Surrogate-model predictions

ML-HSE06 run on monoclinic HfO2, K interstitial with one Zr atom in place of a host Hf atom as its nearest neighbour (remark: shallow levels aren't counted) finished: ε(+1/0) above the valence band maximum = 5.25 eV
surrogate HSE06 run on β-Ga2O3, S-on-O substitution immediately neighbouring the Cu_Ga substitutional defect (remark: shallow levels aren't counted) finished: ε(+2/0) above the valence band maximum = 2.03 eV
estimated HSE06 run on wurtzite ZnO (P63mc), Mn_i interstitial beside an In_Zn substitution (remark: shallow levels aren't counted) finished: transition level above valence band (+3/+2) = 1.02 eV
ML-estimated HSE06 run on wurtzite AlN, As_N-Se_N pair (remark: shallow levels aren't counted) finished: thermodynamic charge transition level (+1/0) from the valence band = 5.18 eV
ML-estimated HSE06 run on hexagonal La2O3, Cl on the O sublattice paired with Ge occupying one La site at nearest-neighbour distance (remark: shallow levels aren't counted) finished: transition level above valence band (+4/+2) = 0.42 eV
surrogate HSE06 run on beta-Si3N4 (P63/m), Ta replacing a Si atom paired with a vacancy on the Si site (remark: shallow levels aren't counted) finished: thermodynamic -2/-3 level above the valence band = 2.72 eV
ML-predicted HSE06 run on 4H-SiC, Ni interstitial beside Al substituting for Si (remark: shallow levels aren't counted) finished: +1/0 level relative to the VBM = 0.65 eV
ML-HSE06 run on zinc-blende SiGe (F-43m), Al at a site normally held by Ge paired with Au on the Ge sublattice at nearest-neighbour distance, an ordered alloy (remark: shallow levels aren't counted) finished: -1/-2 ionization level above the VBM = 0.64 eV